{"formula": "Al", "sg": "Fm-3m", "case": "dilute Ag solute", "xc": "ML-r2SCAN meta-GGA", "solution enthalpy referenced to the pure solute element [eV]": 0.21}
{"formula": "tetragonal Sn", "sg": "I4₁/amd", "case": "isolated Al impurity", "xc": "ML-r2SCAN meta-GGA", "solution enthalpy referenced to the pure solute element [eV]": 0.38}
{"formula": "A15 Mo", "case": "isolated V impurity", "xc": "ML-r2SCAN meta-GGA", "solution enthalpy referenced to the pure solute element [eV]": -0.26}
{"formula": "hexagonal Zr", "sg": "P6₃/mmc", "case": "isolated Zn impurity", "xc": "ML-r2SCAN meta-GGA", "solution enthalpy referenced to the pure solute element [eV]": -0.14}